Machine-learning estimates, not calculations

surrogate r2SCAN run on monoclinic ZrO2, I interstitial in charge state +3 finished: migration barrier = 2.26 eV